Surrogate-model predictions

ML-predicted HSE06 predicts that the 1NN complex of an interstitial N atom with As occupying one Hf site in monoclinic HfO2 [P21/c] (remark: shallow levels aren't counted) has a transition level below conduction band (0/-2) of 2.25 eV.
estimated HSE06 gives an extra, interstitial Li atom paired with interstitial Li in 3C-SiC [F-43m] a binding energy for Li_i(+1) + Li_i(+1) → Li_i–Li_i(+2) of -0.29 eV.
ML-estimated HSE06 predicts that Pt_int in charge state 0 in tetragonal ZrO2 has a diffusion barrier of 1.43 eV.
ML-HSE06 gives the 1NN complex of an extra Li atom between lattice sites with the Ti-on-Ga substitution in beta-Ga2O3 [C2/m] a pair binding energy (Ti_Ga(+1) + Li_i(+1) → Ti_Ga–Li_i(+2)) of -0.38 eV.
estimated HSE06 predicts that the In_Ga-V_N pair in α-GaN (remark: shallow levels aren't counted) has a charge transition level (+3/+2) below the conduction band minimum of 3.04 eV.
ML-predicted HSE06 gives Be substituting for Si immediately neighbouring the Cl interstitial in Si-I a binding energy (positive if they attract) (between neutral defects) of 2.62 eV.
ML-HSE06 gives the Mo_Al-Fe_i pair in 2H-AlN (remark: shallow levels aren't counted) a position of the 0/-1 level above the VBM of 4.46 eV.